According to an ML model of a dielectric-dependent hybrid + SOC, the NaTa$_x$Sb$_{1-x}$O$_3$ (x = 0.25)/SrHfO$_3$ heterojunction (substrate: KTaO$_3$(001)) (remark: this method failed a lab check) has a conduction-band edge of SrHfO$_3$ above that of NaTa$_{0.25}$Sb$_{0.75}$O$_3$ of 2.80 eV.

According to an ML model of a dielectric-dependent hybrid + SOC, the PbSn$_x$Ti$_{1-x}$O$_3$ (x = 0.5)/KTaO$_3$ heterojunction (substrate: YLuO$_3$(001)) (remark: this method failed a lab check) has a conduction-band edge of KTaO$_3$ above that of PbSn$_{0.5}$Ti$_{0.5}$O$_3$ of -0.15 eV.

According to an ML model of a dielectric-dependent hybrid + SOC, the Ca$_x$Pb$_{1-x}$SnO$_3$ (x = 0.5)/SrTiO$_3$ heterojunction (substrate: SrHfO$_3$(001)) (remark: this method failed a lab check) has a conduction-band edge of SrTiO$_3$ above that of Ca$_{0.5}$Pb$_{0.5}$SnO$_3$ of -0.23 eV.

According to an ML model of a dielectric-dependent hybrid + SOC, AgTaO3/KTaO3 on KTaO3(001) (remark: this method failed a lab check) has a conduction-band edge of KTaO$_3$ above that of AgTaO$_3$ of -0.11 eV.